Surrogate-model predictions

According to ML-r2SCAN+rVV10, YSi(111) (Cmcm) on an YP(100) (Fm-3m) substrate has an interfacial work of separation of 1.16 J/m^2.

At the ML-r2SCAN+rVV10 level, HfTe3(001) (P21/m) on an AlAs(110) (F-43m) substrate (remark: this method failed a lab check: work of separation) shows an interfacial work of separation of 0.42 J/m^2.

At the ML-r2SCAN+rVV10 level, SrTe(100) (Fm-3m) on a BAs(100) (F-43m) substrate shows an interfacial work of separation of 0.72 J/m^2.

At the ML-r2SCAN+rVV10 level, Ti3Se4(11-20) (P63/m) on a Nb4N5(100) (I4/m) substrate shows an interfacial work of separation of 1.18 J/m^2.